Surrogate-model predictions

At the ML-estimated HSE06 level, the O_N–P_Ga complex in wurtzite gallium mononitride shows a binding energy (positive if they attract) (O_N(+1) + P_Ga(0) → O_N–P_Ga(+1)) of 0.97 eV. At the ML-estimated HSE06 level, the Fe_La–Nb_Al complex in rhombohedral lanthanum aluminium oxide shows a binding energy (positive if they attract) (Fermi level at the conduction band's bottom) of 0.66 eV. At the estimated HSE06 level, Be on Sn's site next to Zn on Sn's site in rutile SnO2 (space group P42/mnm) shows a binding energy (positive if they attract) (Be_Sn(0) + Zn_Sn(0) → Be_Sn–Zn_Sn(0)) of 1.62 eV. At the surrogate HSE06 level, V_Zn-mediated Ta_Zn diffusion in zinc-blende ZnSe (space group F-43m) (-2 charge state) shows a migration barrier of 1.64 eV. At the ML-r2SCAN level, V_Te-mediated N_Te diffusion in zinc-blende cadmium(II) telluride (space group F-43m) (+1 charge state) shows a migration barrier of 1.48 eV. According to ML-predicted HSE06, Li on Al's site next to Mg on Al's site in α-Al2O3 (space group R-3c) (remark: shallow levels aren't counted) has a transition level above valence band (+2/+1) of 0.1 eV. At the ML-estimated HSE06 level, the Ta_La–O_i complex in hexagonal lanthanum sesquioxide (space group P-3m1) (remark: shallow levels aren't counted) shows a transition level above valence band (-2/-3) of 5.28 eV. According to ML-HSE06, the Al_Zn–Ti_Zn complex in zinc-blende ZnTe (remark: shallow levels aren't counted) has a transition level above valence band (+2/+1) of 0.48 eV. According to ML-predicted HSE06, Nb on Hf's site next to interstitial Cr in monoclinic HfO2 (space group P21/c) (remark: shallow levels aren't counted) has a transition level above valence band (-1/-2) of 5.21 eV. At the ML-predicted r2SCAN level, As migration by the interstitial mechanism in ZnO (space group P63mc) (wurtzite, charge +1) shows a migration barrier of 0.79 eV. At the ML-predicted HSE06 level, the H_i–K_i complex in zinc-blende gallium monophosphide (space group F-43m) (remark: shallow levels aren't counted) shows a transition level above valence band (+2/0) of 0.8 eV. At the ML-estimated r2SCAN level, As migration by the interstitial mechanism in C (space group Fd-3m) (diamond-cubic, charge +3) shows a migration barrier of 4.01 eV.